Machine-learned estimates follow: all values approximate what the named method would give, and none is a calculation or measurement. Some random noise has been added.

Entry for a vacancy whose nearest neighbours include three Be and one Zn in Si-I: ML-estimated HSE06 vacancy-dopant cluster binding energy (amount by which the neutral cluster lies below all its isolated neutral parts) = 6.5 eV.
ML-estimated r2SCAN predicts the interfacial dopant segregation energy for the hafnium interstitial in the interfacial region of TaGe2/Si(110) (remark: an idealized interface) to be -3.3 eV.
The ML-estimated HSE06 functional places the binding energy of the complex (energy cost of separating the pair) for neutral pair from neutral constituents for a manganese interstitial paired with tantalum incorporated on the boron sublattice in zincblende BN at 0.72 eV.
The table lists the ML-estimated r2SCAN solute segregation energy (energy with the dopant at its preferred interface site less that with it in the semiconductor) for the iron interstitial at the boundary between Si(100) and a film of ScNi2Ga (remark: an idealized interface) as -1.92 eV.
Our ML-estimated r2SCAN estimate of the relaxed work of separation for the Nb(110)/SnO2(100) stack with fluorine impurities at 8.8e14 cm⁻² between the layers (remark: not checked against measurements) is about 2.7 J/m2.
In ML-estimated r2SCAN, the relaxed film-substrate work of separation associated with Os(0001) on B-ended TiB2(0001) with fluorine at a dose of 7.2e14 cm^-2 trapped beneath the film (remark: not checked against measurements) is about 0.7 J/m2.
Note that the ML-estimated r2SCAN+rVV10 relaxed film-substrate work of separation for In(101) in contact with TiN(110) across an interface containing chlorine impurities at 2.0e14 cm⁻² (remark: this method has passed no lab check, and failed one on pairs that react) is 1.5 J/m2.
For the best-site segregation energy for an interstitial palladium atom at the interface of Si(100) with an overlayer of Sc5Sn3 (remark: an idealized interface), the ML-estimated r2SCAN value is -2.4 eV.
Method: ML-estimated HSE06; property: interstitial binding energy (relative to the existing neutral cluster and a distant neutral interstitial, positive if bound); structure: the dopant-decorated vacancy Al3V in Si after capturing a single chlorine interstitial; value: 4.6 eV.
For reference, the ML-estimated HSE06 E_b (positive means attraction) for neutral pair from neutral constituents for Al on Si's site next to Re on Si's site in zinc-blende SiGe (F-43m, an ordered alloy) is about 0.9 eV.
The ML-estimated HSE06 data give the association energy (> 0 is attractive) for neutral pair from neutral constituents for the complex formed by substitutional Ba and substitutional vanadium in germanium (Ge) as 2.3 eV.
Question: For the Rh(111)/VN(001) junction incorporating a sheet density of 1.2e15 phosphorus atoms per cm² (remark: this method has passed no lab check, and failed one on pairs that react), what is the interfacial work of separation in ML-estimated r2SCAN+rVV10? Answer: 1.03 J/m2.
Modelling interstitial chlorine bound to a vacancy decorated with three Si on adjacent substitutional sites in Ge (remark: all defects neutral) with ML-estimated HSE06, one finds that the incremental interstitial binding energy is 2.7 eV.
The ML-estimated r2SCAN+rVV10 prediction for the relaxed separation work of a layer of Cd(0001) on a substrate of BaWO4(001) with oxygen at an areal density of 7.9 nm^-2 sandwiched between them (remark: this method failed a lab check: a work of adhesion's change between two substrates) is 0.7 J/m2.
ML-estimated r2SCAN puts the interfacial work of separation for the Ag(001)/Al-ended Ti2AlC(0001) interface after the addition of zirconium at 0.91 monolayer coverage (remark: not checked against measurements) at 2.6 J/m2.
Within the ML-estimated r2SCAN approximation, the bulk-to-interface segregation energy for an extra silver atom between lattice sites at the interface between Na and SiGe(110) (remark: an idealized interface) takes the value -2.0 eV.
